| Formula | Functional | Remark | Result |
|---|---|---|---|
| TiRe/gallium phosphide (110) stack | ML-r²SCAN with HSE06 band edges | this method failed a lab check | φBn 1.08 eV |
| non-crystalline Ge₀.₃₆Te₀.₃₃Se₀.₂Sb₀.₁₁ | ML-r²SCAN+D3 | a learned potential made the glass | predicted band gap excluding tail states 1.09 eV |